Machine-learning estimates, not calculations

With ML-estimated r2SCAN+rVV10, we obtain for wurtzite-derived Zn2PN3(100) with a D022 NbGa3(101) overlayer (remark: this method failed a lab check: work of separation) a work of separation of 1.4 J/m².
Calculations on tetragonal AgAlSe2(101) with a cubic TbHg(110) overlayer with ML-estimated r2SCAN+rVV10 (remark: this method failed a lab check: work of separation) yield a work of separation of 1.6 J/m².